Crystal, Symmetry, Functional, Reflectance at 633 nm [%]
La2 Pd4 Sb3 Se1, No. 10, ML-r2SCAN, 44.3